A fitted model's guesses for real and hypothetical materials

## Sc<sub>6</sub>WAu<sub>5</sub> (Immm)
ML-r²SCAN results
Fermi-level density of states: 0.70 per eV per atom

## Sr<sub>3</sub>Zr<sub>2</sub>O<sub>7</sub> (Cmcm), neutral Sr vacancy defect (v<sub>Sr</sub>), Sr-rich chemical potentials
ML-r²SCAN results
change in total magnetic moment: 1.75 μ_B